amorphous Mg71Sb29 oxynitride with 21% N / ML-DFT (r2SCAN) (remark: a learned potential made the glass) / predicted gap with tail states 2.39 eV
Ga0.9Ta0.1O1.6/GaN gate stack / ML-r²SCAN with hybrid band edges (remark: a learned potential made the glass; this method failed a lab check) / electron barrier 0.66 eV
GaYSiO5 (P6/mmm, #191) / ML-DFT (r2SCAN) / shear modulus 69 GPa
La0.5Sc0.5O0.91N0.39/1L MoS2 gate stack / ML-r²SCAN with hybrid band edges (remark: a learned potential made the glass; this method failed a lab check) / electron barrier 2.63 eV
Ti2N contact to CdSe(0001) / ML-r²SCAN with HSE06 band edges (remark: this method failed a lab check) / electron barrier -0.46 eV
Ni(100)–1L Bi2Te3 interface / ML-r²SCAN+rVV10 with HSE06 band edges (remark: this method failed a lab check) / electron barrier -0.61 eV
bilayer TiTaS4 / ML-r²SCAN+rVV10 (remark: this method failed a lab check) / work of separation 0.339 J/m²
Na5Nd4Si4O16F (I-4, #82), Y(Nd) defect / ML-hybrid DFT (HSE06) (remark: further charges may be stable; 4f levels left out) / transition level above valence band (0/-1) 6.22 eV
(001)-oriented K5Na10V6S18 surface (P2, #3), from the bulk band edges / ML-hybrid DFT (HSE06) / ionization potential 3.64 eV
Nd5As2O10Cl (C2/m, #12) / ML-DFT (r2SCAN) / static dielectric constant 20.1
PtIn on amorphous HfO2 / ML-DFT (r2SCAN) (remark: a learned potential made the glass; this method failed a lab check) / effective work function 4.19 eV
crystalline HfAlC2 on a HfSiO4 substrate / ML-DFT (r2SCAN) (remark: a learned potential made the glass; this method failed a lab check) / effective work function 3.97 eV